Estimates, from a fitted model

Columns: ML-estimated high-frequency relative permittivity; ML-estimated highest phonon frequency [cm⁻¹]; ML-estimated Debye temperature Θ_D [K]; ML-estimated formation enthalpy [eV/atom]
ZrAl2Li2O6: 3.27 840 669 -3.23
CaMg3O4: 3.14 548 803 -3.14
CsZnI3: 3.56 188 105 -1.21
Al2Te3H6O12: 3.44 2042 377 -1.59
Dy1.92Gd0.08Ti2O7: 5.1 784 525 -3.65
tetragonal CdK2SnTe4 (I-42m, tetragonal): 6.9 197 143 -0.72
Sn2Pr2Te4Se: 19.8 153 196 -1.12
Na2RuS4: 5.9 448 237 -0.77
Ba11Ga4SiN10: 7.5 789 236 -0.82
Al0.41In0.0294Tl0.0006Ga0.56N: 4.67 768 692 -1.07
AsMgSeY: 7.6 267 317 -1.58
Ba4Ti3O10: 4.71 700 386 -3.38
B2SbPS7: 5.4 915 219 -0.41
BiKOSe: 6.9 480 190 -1.13
monoclinic I2O7 (C2/c, monoclinic): 3.94 912 271 -0.15
In2MnCoO6: 5.7 632 425 -1.77
RuSeO: 12.2 499 455 -0.88
LaO2: 4.20 689 412 -3.27
KNbGeO5: 3.62 974 415 -2.45
MgGeSe2: 9.7 269 267 -0.87
Ge0.7Sn0.3Te2: 14.0 232 162 -0.16
Li0.9Na0.1IO3: 3.38 812 286 -1.05
Al2NiSe4: 6.8 431 230 -0.88
CrCoPO6: 4.13 1191 461 -1.99